# Neural-network predictions for possibly hypothetical materials

* crystalline Pt3IrC4 on amorphous Al2O3: ML-r2SCAN (remark: a learned potential made the glass) W_sep (unrelaxed) 1.48 J/m^2
* largely disordered LaRe on top of amorphous HfO2, with 4.5 interfacial O atoms per nm²: ML-r2SCAN (remark: a learned potential made the glass) W_sep (unrelaxed) 3.42 J/m^2
* TiTa on top of amorphous Al2O3: ML-r2SCAN (remark: a learned potential made the glass) W_sep (unrelaxed) 3.68 J/m^2
* Ag3Sr on top of amorphous Al2O3: ML-r2SCAN (remark: a learned potential made the glass) W_sep (unrelaxed) 1.55 J/m^2